Within ML-r2SCAN with spin–orbit coupling, Fe$_{2}$CuTe$_{3}$O$_{9}$ (Pna2$_{1}$) is found to have a spin splitting ΔE$_{VB}$ of 0.24 meV. Within ML-r2SCAN with spin–orbit coupling, Cs$_{3}$Tl$_{4}$Cr$_{3}$RhO$_{18}$ (C2/m) is found to have a spin splitting ΔE$_{VB}$ of 0.00 meV.